Surrogate-model predictions

{"compound": "film of Al(111) on IrF3(10-14)", "method": "estimated r2SCAN+rVV10", "remark": "this method failed a lab check: work of separation", "work of interfacial separation [J m-2]": 3.73}
{"compound": "Pnnm In4Te3(010) on P-4m2 InGaSb2(001) [zincblende (100)]", "method": "estimated r2SCAN+rVV10", "work of interfacial separation [J m-2]": 0.39}
{"compound": "film of CrSi2(10-10) on InBr(010)", "method": "estimated r2SCAN+rVV10", "work of interfacial separation [J m-2]": 1.28}
{"compound": "film of RbI(110) on SrF2(110)", "method": "estimated r2SCAN+rVV10", "work of interfacial separation [J m-2]": 0.36}
{"compound": "film of PtGe2(101) on ZrPtGe(001)", "method": "estimated r2SCAN+rVV10", "work of interfacial separation [J m-2]": 2.42}
{"compound": "I4/m Hf5Te4(110) on Fm-3m LaMg3(100)", "method": "estimated r2SCAN+rVV10", "work of interfacial separation [J m-2]": 1.24}
{"compound": "film of YB4(100) on NbSi2(0001)", "method": "estimated r2SCAN+rVV10", "work of interfacial separation [J m-2]": 2.63}
{"compound": "film of Pd3S(001) on Cu6Sn5(001)", "method": "estimated r2SCAN+rVV10", "work of interfacial separation [J m-2]": 2.65}
{"compound": "film of Y2O3(110) on LaYO3(100)", "method": "estimated r2SCAN+rVV10", "work of interfacial separation [J m-2]": 1.49}
{"compound": "film of BaAg2(011) on SrMg(100)", "method": "estimated r2SCAN+rVV10", "work of interfacial separation [J m-2]": 1.2}
{"compound": "film of Pt2Si(101) on AgGaSe2(101)", "method": "estimated r2SCAN+rVV10", "remark": "this method failed a lab check: work of separation", "work of interfacial separation [J m-2]": 1.24}
{"compound": "I41md NbP(001) on Fm-3m SrO(100)", "method": "estimated r2SCAN+rVV10", "remark": "this method failed a lab check: work of separation", "work of interfacial separation [J m-2]": 1.13}